Ga<sub>2</sub>AsSb [R3m, no. 160], As/Ga site exchange, charge: 0
functional: ML-r²SCAN+rVV10
formation energy of a close antisite pair: 2.53 eV

(131)-oriented Mg<sub>9</sub>Al<sub>4</sub>In<sub>3</sub>Re<sub>2</sub>Ag<sub>36</sub> surface [Cmmm, no. 65]
functional: ML-DFT-r2SCAN
specific surface energy: 1.01 J m⁻²

a-Al<sub>0.33</sub>Si<sub>0.29</sub>Zr<sub>0.24</sub>Ti<sub>0.14</sub>O<sub>1.84</sub>
functional: ML-DFT-r2SCAN
remark: a learned potential made the glass
ε<sub>s</sub>: 10.8

(110)-oriented Pd<sub>4</sub>BiSb surface [C2/m, no. 12]
functional: ML-DFT-r2SCAN
E<sub>vac</sub> − E<sub>F</sub>: 4.48 eV

interface of Al<sub>0.6875</sub>In<sub>0.3125</sub>P with In<sub>0.1875</sub>Al<sub>0.625</sub>Ga<sub>0.1875</sub>P, (001) orientation, at the in-plane lattice constant of InP
functional: ML-HSE06+SOC
remark: this method failed a lab check
conduction-band offset (In<sub>0.1875</sub>Al<sub>0.625</sub>Ga<sub>0.1875</sub>P minus In<sub>0.3125</sub>Al<sub>0.6875</sub>P): -0.04 eV

Sr5V5Cu3Pd2Se9O6 [P21/m]
functional: ML-r²SCAN+rVV10
predicted E<sub>g</sub>: 0.00 eV

Bi2FePdO6 [P21/c], (100) surface
functional: ML-DFT-r2SCAN
specific surface energy: 0.72 J m⁻²

potassium hexachloromanganate(IV) [Fm-3m, no. 225]
functional: ML-r²SCAN+U+rVV10 and HSE06
high-frequency relative permittivity: 3.47

YGa<sub>2</sub>N<sub>3</sub> [P2/m, no. 10]
functional: ML-DFT-r2SCAN
predicted E<sub>g</sub>: 1.62 eV

ZrRh6Sb4 [P-6m2]
functional: ML-DFT-r2SCAN
ΔE<sub>f</sub>: -0.51 eV atom⁻¹

interface of β-Al<sub>1.25</sub>In<sub>0.5</sub>Ga<sub>0.25</sub>O<sub>3</sub> with β-Ga<sub>2</sub>O<sub>3</sub>, (010) orientation, at the in-plane lattice constant of β-Al<sub>0.5</sub>Ga<sub>1.5</sub>O<sub>3</sub>
functional: an ML model of a dielectric-dependent hybrid+SOC
remark: this method failed a lab check
conduction-band offset (β-Ga<sub>2</sub>O<sub>3</sub> minus β-Al<sub>1.25</sub>In<sub>0.5</sub>Ga<sub>0.25</sub>O<sub>3</sub>): -0.36 eV

Sc3Se8 [R-3]
functional: ML-DFT-PBEsol
bulk modulus: 52 GPa

C2H5N3NaO4PS [P-1]
functional: ML-r²SCAN+rVV10
shear modulus G: 10.2 GPa

interface of Ga<sub>0.75</sub>Al<sub>0.25</sub>P with AlP, (001) orientation, at the in-plane lattice constant of Al<sub>0.3125</sub>Ga<sub>0.6875</sub>P
functional: ML-HSE06+SOC
remark: this method failed a lab check
valence-band offset (Al<sub>0.25</sub>Ga<sub>0.75</sub>P minus AlP): 0.45 eV

Ga(010) on Hf-ended SrHfO3(101) (orthorhombic perovskite structure)
functional: ML-r²SCAN+rVV10 with HSE06 band edges
n-type Schottky barrier height: 2.44 eV

CaCuOTe [P4/nmm]
functional: ML-DFT-r2SCAN
bulk modulus: 55 GPa

amorphous Co66La29Zr5 oxide
functional: ML-r²SCAN+rVV10
remark: a learned potential made the glass
energy of formation ΔE<sub>f</sub>: -2.47 eV atom⁻¹

amorphous HfSiO<sub>4</sub> with a crystalline Hf<sub>3</sub>NbRe<sub>4</sub> metal gate
functional: ML-DFT-r2SCAN
remark: a learned potential made the glass; this method failed a lab check
effective workfunction Φ<sub>eff</sub>: 4.10 eV

Tl<sub>3</sub>SbS<sub>3</sub> [R3m, no. 160]
functional: ML-DFT-r2SCAN
predicted E<sub>g</sub>: 1.64 eV

I4/mmm Nd2O2Te(103) on F-43m SiC(110)
functional: ML-r²SCAN+rVV10 with HSE06 band edges
remark: 4f levels left out
valence-band offset (Nd<sub>2</sub>O<sub>2</sub>Te minus SiC): 0.56 eV

YMg2NiCu2Al3 [Amm2]
functional: ML-DFT-r2SCAN
predicted E<sub>g</sub>: 0.00 eV

amorphous Zr<sub>0.55</sub>Zn<sub>0.14</sub>Sb<sub>0.31</sub> alloy
functional: ML-r²SCAN+rVV10
remark: a learned potential made the glass
energy of formation ΔE<sub>f</sub>: -0.51 eV atom⁻¹

(010)-oriented Sc(ZrO<sub>3</sub>)F surface [P-1, no. 2], from the bulk band edges
functional: ML-DFT-HSE06
IP: 8.31 eV

(0001)-oriented BaMg<sub>2</sub>I<sub>6</sub> surface [P-31m, no. 162]
functional: ML-r²SCAN+D4
IP: 6.69 eV